Estimates from a network trained on simulations for real and hypothetical materials (not calculations):

ML-DFT-r2SCAN gives Pt2Te (space group Fm-3m) a shear elastic modulus of 29.7 GPa.